# Machine-learning estimates for real and hypothetical materials (not simulated directly)

We ran ML-r²SCAN on tetragonal CaY$_2$CuSi$_2$Ir$_4$Pd (P4/mmm, no. 123) and found that its interband ε$_2$ at 5 eV is 7.31.

We ran ML-r2SCAN+rVV10 on monoclinic ScSr$_2$S$_3$ (C2/m, no. 12) and found that its interband ε$_2$ at 5 eV is 4.33.

When Ca6Fe3Co6Bi8Ru3Rh2 (P-4m2) is calculated with ML-r2SCAN+rVV10, the interband ε$_2$ at 5 eV is 7.20.

When monoclinic Hf$_2$Al$_2$Si$_{18}$Ni$_3$ (Pm, no. 6) is calculated with ML-r²SCAN, the interband ε$_2$ at 5 eV is 13.2.

When orthorhombic Si$_3$Ni$_5$ (Cmmm, no. 65) is calculated with ML-r²SCAN, the interband ε$_2$ at 5 eV is 10.2.

We ran ML-r²SCAN on orthorhombic Pt$_6$Mg$_5$As (Immm, no. 71) and found that its interband ε$_2$ at 5 eV is 6.16.

When La2Pd3Ga4Ag (P-4m2) is calculated with ML-r²SCAN, the interband ε$_2$ at 5 eV is 7.15.

When tetragonal InScBa$_3$ (P4$_2$/mnm, no. 136) is calculated with ML-r²SCAN, the interband ε$_2$ at 5 eV is 3.03.

When Sc3PbN (Pm-3m) is calculated with ML-r2SCAN+rVV10, the interband ε$_2$ at 5 eV is 9.7.

When hexagonal Zn$_3$Pt$_2$IrY$_3$ (P$\bar{6}$2m, no. 189) is calculated with ML-r²SCAN, the interband ε$_2$ at 5 eV is 6.96.

We ran ML-r2SCAN+rVV10 on InGaSn4Sb2 (P321) and found that its interband ε$_2$ at 5 eV is 6.10.

When tetragonal ZnPt$_2$La$_2$ (P$\bar{4}$m2, no. 115) is calculated with ML-r²SCAN, the interband ε$_2$ at 5 eV is 7.87.

When tetragonal Al$_2$AgLa$_9$ (P4/mmm, no. 123) is calculated with ML-r²SCAN, the interband ε$_2$ at 5 eV is 4.95.

We ran ML-r²SCAN on monoclinic Ti$_6$As$_2$N (P2/m, no. 10) and found that its interband ε$_2$ at 5 eV is 9.1.

We ran ML-r²SCAN on monoclinic Au$_5$Pd$_4$Ag (C2/m, no. 12) and found that its interband ε$_2$ at 5 eV is 4.99.

We ran ML-r²SCAN on tetragonal GaRh$_9$W$_2$ (P4/mmm, no. 123) and found that its interband ε$_2$ at 5 eV is 7.75.

When trigonal SnIn$_4$KTe$_6$ (P$\bar{3}$m1, no. 164) is calculated with ML-r2SCAN+rVV10, the interband ε$_2$ at 5 eV is 8.7.

We ran ML-r²SCAN on monoclinic Al$_2$RhNiSr (P2$_1$/m, no. 11) and found that its interband ε$_2$ at 5 eV is 4.03.

When monoclinic Al$_2$Pt$_8$Pd (C2/m, no. 12) is calculated with ML-r²SCAN, the interband ε$_2$ at 5 eV is 5.60.

When orthorhombic Cu$_3$CoSc$_{12}$F$_2$ (Immm, no. 71) is calculated with ML-r²SCAN, the interband ε$_2$ at 5 eV is 5.61.

We ran ML-r²SCAN on monoclinic Ir$_3$RhGe$_4$ (Pm, no. 6) and found that its interband ε$_2$ at 5 eV is 11.9.

We ran ML-r²SCAN on trigonal BeIr$_3$Si$_2$ (P$\bar{3}$m1, no. 164) and found that its interband ε$_2$ at 5 eV is 8.8.

We ran ML-r²SCAN on hexagonal Mn$_3$Ta$_2$Si (P6$_3$/mmc, no. 194) and found that its interband ε$_2$ at 5 eV is 10.6.

We ran ML-r²SCAN on tetragonal Fe$_4$CaSi$_2$Ge$_4$ (I$\bar{4}$2m, no. 121) and found that its interband ε$_2$ at 5 eV is 12.5.